Machine-learning estimates, not calculations

When the hexagonal Pm(0001)/orthorhombic OsAs$_{2}$(010) interface is calculated with ML-estimated r2SCAN+rVV10 (remark: this method failed a lab check: work of separation), the ideal work of separation is 3.03 J/m^2.